According to ML-r2SCAN+rVV10 with HSE06 band edges, monoclinic Al2O3(100) with a NbAu2(10-10) overlayer (remark: this method failed a lab check) has an E_c − E_F at the interface of 1.66 eV.

According to ML-r2SCAN+rVV10 with HSE06 band edges, La4Ti3O12(0001) with a Sr(10-10) overlayer (remark: this method failed a lab check) has an E_c − E_F at the interface of 0.37 eV.

According to ML-r2SCAN+rVV10 with HSE06 band edges, P63/mmc Ti2GaC(0001) on P-3m1 La2O3(01-11) (remark: this method failed a lab check) has an E_c − E_F at the interface of 0.77 eV.

According to ML-r2SCAN+rVV10 with HSE06 band edges, monoclinic Al2O3(100) with a TiSi2(010) (Cmcm) overlayer (remark: this method failed a lab check) has an E_c − E_F at the interface of 1.60 eV.

According to ML-r2SCAN+rVV10 with HSE06 band edges, Sc4C3(110) with a FeCo(110) overlayer (remark: this method failed a lab check) has an E_c − E_F at the interface of 0.85 eV.

At the ML-r2SCAN+rVV10 with HSE06 band edges level, P3112 V6C5(0001) on P42/mnm SnO2(100) (remark: this method failed a lab check) shows an E_c − E_F at the interface of -0.45 eV.

At the ML-r2SCAN+rVV10 with HSE06 band edges level, BiOBr(001) with a δ-NbN(100) overlayer, coincidence cell 2 (remark: this method failed a lab check) shows an E_c − E_F at the interface of -0.67 eV.

At the ML-r2SCAN+rVV10 with HSE06 band edges level, MgS(100) with a NiSi(001) overlayer (remark: this method failed a lab check) shows an E_c − E_F at the interface of 1.32 eV.

At the ML-r2SCAN+rVV10 with HSE06 band edges level, InN(11-20) with an InBi(102) overlayer, coincidence cell 4 (remark: this method failed a lab check) shows an E_c − E_F at the interface of -0.72 eV.

At the ML-r2SCAN+rVV10 with HSE06 band edges level, WO3(001) with a ScAl3(110) overlayer (remark: this method failed a lab check) shows an E_c − E_F at the interface of -0.93 eV.

According to ML-r2SCAN+rVV10 with HSE06 band edges, Pm-3n Mo3Ga(110) on I-42d CuAlS2(101) (remark: this method failed a lab check) has an E_c − E_F at the interface of 1.62 eV.

According to ML-r2SCAN+rVV10 with HSE06 band edges, P63/mmc AuSn(0001) on R-3m B6O(10-11) (remark: this method failed a lab check) has an E_c − E_F at the interface of 1.69 eV.

At the ML-r2SCAN+rVV10 with HSE06 band edges level, SrHCl(001) with a MoSi2(001) overlayer (remark: this method failed a lab check) shows an E_c − E_F at the interface of 2.46 eV.

According to ML-r2SCAN+rVV10 with HSE06 band edges, SnSb2Te4(0001) with a Mo(100) overlayer (remark: this method failed a lab check) has an E_c − E_F at the interface of -0.01 eV.

According to ML-r2SCAN+rVV10 with HSE06 band edges, ZnAs2(100) with a NdHg(100) overlayer (remark: this method failed a lab check; 4f levels left out) has an E_c − E_F at the interface of 0.34 eV.

According to ML-r2SCAN+rVV10 with HSE06 band edges, LiOH(001) with a LaMg(110) overlayer (remark: this method failed a lab check) has an E_c − E_F at the interface of 0.91 eV.

At the ML-r2SCAN+rVV10 with HSE06 band edges level, P6/mmm HfB2(11-20) on I-42m Zr3GeO8(001) (remark: this method failed a lab check) shows an E_c − E_F at the interface of 1.59 eV.

At the ML-r2SCAN+rVV10 with HSE06 band edges level, BaZrN2(001) with a Ba2Nb5O9(001) overlayer, coincidence cell 2 (remark: this method failed a lab check) shows an E_c − E_F at the interface of 0.27 eV.

According to ML-r2SCAN+rVV10 with HSE06 band edges, Ge4As2Te7(0001) with a MgAg(110) overlayer (remark: this method failed a lab check) has an E_c − E_F at the interface of -0.03 eV.

According to ML-r2SCAN+rVV10 with HSE06 band edges, Zn2PN3(100) with a ZrH2(101) overlayer (remark: this method failed a lab check) has an E_c − E_F at the interface of 1.95 eV.

According to ML-r2SCAN+rVV10 with HSE06 band edges, NbFeSb(110) with a Mg(10-11) overlayer (remark: this method failed a lab check) has an E_c − E_F at the interface of 0.47 eV.

At the ML-r2SCAN+rVV10 with HSE06 band edges level, I4/mmm Pa(101) on Fm-3m CaF2(111) (remark: this method failed a lab check) shows an E_c − E_F at the interface of 2.16 eV.

At the ML-r2SCAN+rVV10 with HSE06 band edges level, Pnnm CuSe2(010) on R3m InSe(0001) (remark: this method failed a lab check) shows an E_c − E_F at the interface of 0.48 eV.

At the ML-r2SCAN+rVV10 with HSE06 band edges level, SrMg2Bi2(0001) with a PdSi(111) overlayer (remark: this method failed a lab check) shows an E_c − E_F at the interface of 0.65 eV.

At the ML-r2SCAN+rVV10 with HSE06 band edges level, C2/m TaTe2(20-1) on P63/mmc BN(0001) (remark: this method failed a lab check) shows an E_c − E_F at the interface of 3.60 eV.

At the ML-r2SCAN+rVV10 with HSE06 band edges level, Ba2SnO4(001) with a SrHg(100) overlayer (remark: this method failed a lab check) shows an E_c − E_F at the interface of 1.03 eV.

At the ML-r2SCAN+rVV10 with HSE06 band edges level, YF3(101) with a SiTe2(0001) overlayer (remark: this method failed a lab check) shows an E_c − E_F at the interface of 4.48 eV.

At the ML-r2SCAN+rVV10 with HSE06 band edges level, SiS2(010) with an AuSn(10-10) overlayer (remark: this method failed a lab check) shows an E_c − E_F at the interface of 1.11 eV.

At the ML-r2SCAN+rVV10 with HSE06 band edges level, cubic SrZrO3(100) with a ZrTe(11-20) overlayer, coincidence cell 3 (remark: this method failed a lab check) shows an E_c − E_F at the interface of 1.05 eV.

At the ML-r2SCAN+rVV10 with HSE06 band edges level, GaP(110) with a Ti3Al(0001) overlayer (remark: this method failed a lab check) shows an E_c − E_F at the interface of 1.00 eV.

At the ML-r2SCAN+rVV10 with HSE06 band edges level, AgGaTe2(103) with a ZrSi(010) overlayer (remark: this method failed a lab check) shows an E_c − E_F at the interface of 0.59 eV.

According to ML-r2SCAN+rVV10 with HSE06 band edges, AlSb(110) with a SrSn2As2(0001) overlayer (remark: this method failed a lab check) has an E_c − E_F at the interface of 0.93 eV.